Surrogate-model predictions

[ML-predicted r²SCAN] wurtzite BeO, migration of the Ge_Be–V_Be pair, neutral charge state: migration barrier = 2.34 eV
[ML-predicted HSE06] rutile TiO₂, Nb_Ti–Sn_Ti pair: complex binding energy (energy cost of separating the pair) for neutral pair from neutral constituents = -0.07 eV
[estimated HSE06] corundum Al₂O₃, interstitial Zn diffusion, neutral charge state: migration barrier = 1.46 eV
[estimated HSE06] zinc-blende InP (space group F-43m), Nb on In's site next to interstitial Mn (remark: shallow levels aren't counted): (+1/0) level relative to the valence band maximum = 1.08 eV